Estimates, from a fitted model

# ML-estimated formation energy [eV/atom]; ML-estimated volume per atom [Å³]; ML-estimated shear modulus [GPa]; ML-estimated Debye temperature [kelvins]; ML-estimated highest optical phonon frequency [cm⁻¹]
TeS: 0.00, 27.7, 12.4, 166, 316
Eu2Hf2O7 pyrochlore: -3.71, 13.28, 93, 436, 733
Rb3P11: -0.32, 28.4, 8.0, 188, 584
CaAlTiO4F: -3.49, 11.53, 68, 601, 854
PdS3: -0.23, 20.0, 17.3, 237, 488
TbS3: -1.56, 20.9, 31.6, 270, 469
Gd0.95Ho0.05NiO2.968: -2.50, 10.89, 75, 451, 590
CeCu4Sn2: -0.32, 17.80, 41.1, 266, 233
Sc2Pd: -0.69, 20.3, 28.3, 284, 243
ZnAs2F8: -2.25, 14.82, 12.5, 239, 679
SiTaO4 (No. 141): -3.07, 10.48, 118, 605, 1012
Si3Au: 0.01, 18.16, 46.7, 332, 440
KN: -0.13, 21.9, 11.4, 258, 1409
CdBaCl4: -2.13, 28.3, 11.1, 185, 252
V0.9Ge2.1O6: -2.11, 10.42, 89, 605, 907
LaAgF4: -3.31, 15.35, 25.4, 280, 413
K2Mo: 0.29, 46.9, 3.72, 126, 222
TlCrAs2O7: -1.60, 14.12, 32.2, 332, 953
NbB0.0564C0.8836: -0.71, 11.39, 187, 724, 709
Be0.1Zn0.9S: -1.07, 19.23, 35.2, 359, 496
Ca2NCl: -1.81, 19.09, 43.3, 437, 435
FeH2TeO5: -1.26, 10.31, 40.4, 420, 2185
AlCrO3: -2.91, 9.02, 141, 819, 752
CuSi: -0.04, 14.02, 60, 431, 383
Cd2Os: 0.22, 19.17, 45.3, 233, 201
CSe2: 0.55, 29.3, 2.85, 107, 1318
Ce3InN0.23C0.69: -0.64, 26.7, 32.5, 213, 369
V2P0.37S0.63C: -0.77, 11.40, 120, 617, 653
CPd2: 0.10, 12.29, 46.3, 273, 744
Rb2Zn2O3: -1.64, 17.23, 23.9, 283, 633
V3CoO9: -2.15, 13.00, 33.9, 408, 963
Cs3Sc2F9: -3.77, 18.86, 16.1, 242, 532